Compound & Theory & Remark & Electron injection barrier [eV] \\
\hline
1L InSe supported on VTe2 & ML-r2SCAN+rVV10 with HSE06 band edges & this method failed a lab check & 0.78 \\
1L MoSi2N4 supported on ZrC(100) & ML-r2SCAN+rVV10 with HSE06 band edges & this method failed a lab check & 0.18 \\
1L WSSe (Se side down) supported on Tl(10-10) & ML-r2SCAN+rVV10 with HSE06 band edges & this method failed a lab check & 0.59 \\
1L ZrSe2 supported on Zr(0001) & ML-r2SCAN+rVV10 with HSE06 band edges & this method failed a lab check & 0.32 \\
1L MoS2 supported on Rh(100) & ML-r2SCAN+rVV10 with HSE06 band edges & this method failed a lab check & 0.89 \\
1L h-BN supported on TiN(100) & ML-r2SCAN+rVV10 with HSE06 band edges & this method failed a lab check & 1.30 \\
1L PbI2 supported on VTe2 & ML-r2SCAN+rVV10 with HSE06 band edges & this method failed a lab check & 0.61 \\
1L ZrNCl supported on NiSi2(111) & ML-r2SCAN+rVV10 with HSE06 band edges & this method failed a lab check & 0.25 \\